Surrogate-model predictions

| Compound | Symmetry | System | Method | Remark | Result |
|---|---|---|---|---|---|
| silicon | - | Cr_i-H_i pair | ML-predicted HSE06 | - | binding energy (attraction positive) for Cr_i(+1) + H_i(0) → Cr_i–H_i(+1) 1.21 eV |
| wurtzite AlN | P63mc | B_Al-Cl_N complex | estimated HSE06 | - | fixed-charge binding energy for B_Al(0) + Cl_N(+2) → B_Al–Cl_N(+2) 1.22 eV |
| 2H-WSe2 | - | first-neighbour pair formed by one Re atom in place of a host W atom and Ge on the W sublattice | estimated HSE06 | - | pair binding energy at total charge -1 0.77 eV |
| HfZrO4 | Pc | Y occupying one Hf site immediately neighbouring Ba substituting for Hf, an ordered alloy | surrogate HSE06 | - | binding energy of the pair in charge state -1 0.11 eV |
| quartz-type GeO2 | - | F on O's site next to Sn on Ge's site | ML-HSE06 | shallow levels aren't counted | transition level above valence band (+1/-1) 3.76 eV |
| monoclinic HfO2 | P21/c | F substituting for O paired with an extra, interstitial Cu atom | ML-HSE06 | - | Fermi-level-dependent binding energy at mid-gap -0.09 eV |
| monoclinic ZrO2 | P21/c | nearest-neighbor pair of Ge substituting for Zr and C at a Zr site | estimated HSE06 | - | energy released by the reaction C_Zr(+2) + Ge_Zr(+1) → C_Zr–Ge_Zr(+3) 0.79 eV |
| α-Al2O3 | - | As on Al's site next to Sn on Al's site | ML-predicted HSE06 | - | charge-conserving binding energy for As_Al(0) + Sn_Al(-1) → As_Al–Sn_Al(-1) 1 eV |
| rutile TiO2 | - | Ga substituting for Ti paired with an extra Li atom between lattice sites at nearest-neighbour distance | ML-estimated HSE06 | - | binding energy of the complex formed via Ga_Ti(0) + Li_i(+1) → Ga_Ti–Li_i(+1) 0.16 eV |
| β-Si3N4 | - | complex of Sr occupying one Si site and a single Cr interstitial at nearest-neighbour separation | surrogate HSE06 | shallow levels aren't counted | ε(0/-1) above the valence band maximum 2.89 eV |
| bixbyite In2O3 | - | nearest-neighbor pair of Sr on the In site and Ga at an O site | ML-predicted HSE06 | - | binding energy with the Fermi level at mid-gap 2.61 eV |
| wurtzite BeO | P63mc | complex of C at an O site and Si in place of one Be atom | ML-predicted HSE06 | - | binding energy (positive if they attract) (between neutral defects) 8.44 eV |
| 3C-SiC | - | interstitial Hf [0] | ML-predicted HSE06 | - | rate-limiting migration barrier 1.79 eV |
| crystalline InGaZnO4, with Ga and Zn ordered in rows | - | 1NN complex of the N_O substitutional defect with a single La atom replacing Zn | estimated HSE06 | - | binding energy when E_F lies at the conduction band's bottom 0.53 eV |
| hexagonal La2O3 | - | Al occupying one La site next to substitutional Sc on the La site | ML-predicted HSE06 | - | binding energy for all-neutral constituents 0.2 eV |
| bulk hexagonal BN | - | 0 state of Au_i | surrogate r2SCAN | - | migration energy 0.27 eV |
| wurtzite GaN | P63mc | nearest-neighbor pair of Ti at a Ga site and Nb replacing a Ga atom | ML-predicted HSE06 | - | binding energy of the +1 complex 0.31 eV |
| germanium | - | K_i defect paired with one Li atom in an interstitial position at nearest-neighbour distance | ML-predicted HSE06 | - | reaction energy gain for K_i(+1) + Li_i(+1) → K_i–Li_i(+2) -0.16 eV |
| zinc-blende AlAs | - | nearest-neighbor pair of a Fe atom at an interstitial site and the As vacancy | estimated HSE06 | - | binding energy (positive if they attract) (v_As(+1) + Fe_i(+1) → v_As–Fe_i(+2)) 0.65 eV |
| zinc-blende GaAs | F-43m | complex of Se on the As sublattice and Si substituting for Ga at nearest-neighbour separation | ML-predicted HSE06 | - | defect-pair binding energy for Se_As(+1) + Si_Ga(+1) + 2 e⁻ → Se_As–Si_Ga(0) -0.1 eV |
| rock-salt MgO | - | first-neighbour pair formed by the N-on-O substitution and Sr on the Mg sublattice | surrogate HSE06 | - | binding energy of the complex formed via N_O(0) + Sr_Mg(0) → N_O–Sr_Mg(0) 0.17 eV |
| bixbyite Sc2O3 | - | 0 state of S_O + V_O complex | ML-predicted HSE06 | - | energy barrier for diffusion (excluding formation) 3.18 eV |
| litharge-type SnO | - | extra Fe atom between lattice sites next to the F_O substitutional defect | surrogate HSE06 | shallow levels aren't counted | distance of the +3/+2 level below the conduction band 0.36 eV |
| rhombohedral LaAlO3 | - | complex of the Sn-on-La substitution and a single La vacancy at nearest-neighbour separation | surrogate HSE06 | - | binding energy in the neutral charge state 4.12 eV |